Estimates, from a fitted model

Table. ML-estimated minimum direct gap [electron-volts].
Cs2Te3 1.01
Rb3Fe2S4 1.78
Rb2TeO4 4.37
FeCo2S4 0.71
Cd0.96Zn0.04F2 (No. 225) 7.99
Cu4Ti0.94P0.06Se4 1.33
GeSe0.76S0.24 1.29
Ta0.6Hf0.5N0.5O1.4 1.88